compound; space group; theory; largest shear piezoelectric strain coefficient [pC/N]
Na4Ga3Si3O12F; #218; ML-r2SCAN meta-GGA; 6.6
Na2FeTeO4; #31; ML-r2SCAN+U and HSE06; 35
BaZnS2; #26; ML-r2SCAN meta-GGA; 14.4
NaSc3F10; #173; ML-r2SCAN meta-GGA; 8.5
RhPO; #198; ML-r2SCAN meta-GGA; 3.07
Mg2ZnSeO2; #8; ML-r2SCAN meta-GGA; 13.5
Mn8NiO6; #185; ML-r2SCAN+U and HSE06; 6.3
ZnAl2GeAs4; I-42m; ML-r2SCAN meta-GGA; 1.62